* tetragonal Cu1 F1 Se1 Sr1 (No. 129), antisite Cu on the Sr sublattice (Cu_Sr): ML-r²SCAN with HSE06 band edges (remark: further charges may be stable) (0/−) level relative to the valence band maximum 0.12 eV
* cubic As1 In4 P3 (No. 215), C-for-P substitution (C_P): ML-r²SCAN+rVV10 with HSE06 band edges (remark: further charges may be stable) (0/−) level relative to the valence band maximum 0.03 eV
* monoclinic Bi2 Br9 Rb3 (No. 14), vacancy on the Br sublattice (V_Br): ML-r²SCAN+rVV10 with HSE06 band edges (remark: further charges may be stable) (0/−) level relative to the valence band maximum 2.77 eV
* BaYHO2 (P4/mmm), Hf on H's site: ML-r²SCAN+rVV10 with HSE06 band edges (remark: further charges may be stable) (0/−) level relative to the valence band maximum 3.79 eV
* monoclinic Ag5 O5 P1 (No. 12), Hf-for-P substitution (Hf_P): ML-DFT-HSE06 (remark: further charges may be stable) (0/−) level relative to the valence band maximum 0.23 eV
* tetragonal As2 Li2 Mg1 Zn1 (No. 115), O-for-As substitution (O_As): ML-DFT-HSE06 (remark: further charges may be stable) (0/−) level relative to the valence band maximum 1.33 eV
* rhombohedral F1 O1 Sc1 (No. 166), vacancy on the F sublattice (V_F): ML-r²SCAN with HSE06 band edges (remark: further charges may be stable) (0/−) level relative to the valence band maximum 5.53 eV
* trigonal Ag1 P2 Sc1 Se6 (No. 163), As-for-Se substitution (As_Se): ML-r²SCAN+rVV10 with HSE06 band edges (remark: further charges may be stable) (0/−) level relative to the valence band maximum 0.91 eV
* rhombohedral Cl1 Cu1 O2 Sr2 (No. 166), antisite Cu on the Sr sublattice (Cu_Sr): ML-r²SCAN with HSE06 band edges (remark: further charges may be stable) (0/−) level relative to the valence band maximum 2.01 eV
* monoclinic As1 P3 Si2 Zn2 (No. 5), Al-for-Si substitution (Al_Si): ML-r²SCAN with HSE06 band edges (remark: further charges may be stable) (0/−) level relative to the valence band maximum 0.02 eV
* monoclinic Ca8 Ge7 Mo2 S17 (No. 4), vacancy on the S sublattice (V_S): ML-DFT-HSE06 (remark: further charges may be stable) (0/−) level relative to the valence band maximum 1.21 eV
* hexagonal Mo1 N2 (No. 194), O-for-N substitution (O_N): ML-DFT-HSE06 (remark: further charges may be stable) (0/−) level relative to the valence band maximum 1.03 eV
* triclinic Nb1 S3 (No. 2), P-for-S substitution (P_S): ML-DFT-HSE06 (remark: further charges may be stable) (0/−) level relative to the valence band maximum 0.93 eV
* rhombohedral Ga1 In3 O6 (No. 148), N-for-O substitution (N_O): ML-r²SCAN with HSE06 band edges (remark: further charges may be stable) (0/−) level relative to the valence band maximum 1.99 eV
* monoclinic Ag2 Al2 S1 Se3 (No. 5), Mg-for-Al substitution (Mg_Al): ML-r²SCAN with HSE06 band edges (remark: further charges may be stable) (0/−) level relative to the valence band maximum 0.24 eV
* monoclinic Se3 Y2 (No. 12), Hf-for-Y substitution (Hf_Y): ML-DFT-HSE06 (remark: further charges may be stable) (0/−) level relative to the valence band maximum 2.24 eV